Compound	Space group	Case	Functional	Remark	Result
BaGe/Si(111) interface, with Ba segregated at the interface	-	-	ML-r2SCAN with HSE06 band edges	this method failed a lab check	ΦBn 0.63 eV
a-Se-Si-S (23 at.% Si and 16 at.% S, balance Se)	-	-	an ML model of a learned potential	-	mass density ρm 3.01 g/cm^3
RhTe/SiGe(001) interface	-	-	ML-DFT-r2SCAN	-	interface energy per unit area -0.03 J/m^2
orthorhombic AuInTe2	Pbcn, No. 60	temperature: 300	ML-r2SCAN+rVV10	-	isotopically pure average lattice thermal conductivity at room temperature (r2SCAN, BTE) 1.15 W/(m K)
amorphous B0.6Ge0.4O1.7/4H-SiC stack	-	-	ML-r2SCAN with hybrid band edges	a learned potential made the glass; this method failed a lab check	ΔEc (B0.6Ge0.4O1.7 relative to 4H-SiC) 1.93 eV
TiPd2Si2	I4/mmm	(101) surface	ML-DFT-r2SCAN	-	E_vac − EF 4.14 eV
orthorhombic Sc5Sb2P	Pnma, No. 62	-	ML-DFT-PBEsol	-	shear elastic modulus 48.3 GPa
monoclinic InGa2As3	Cc, No. 9	Sn-for-In substitution (Sn_In), in the growth limit that most favours this defect	ML-r2SCAN+rVV10 with HSE06 band edges	further charges may be stable	energy of defect formation with the Fermi level at the gap centre -0.01 eV